These calculated values have been blurred a little, so none is exact

Crystal  Case  Theory  Remark  -1/-3 level, VBM-referenced [eV]
baddeleyite-type HfO2  complex of barium replacing a hafnium atom and an Y_Hf substitution  approximate HSE06  Ba_Hf–Y_Hf(-1) has rearranged away from the named sites; the host may rearrange around Ba_Hf–Y_Hf(-1)  1.76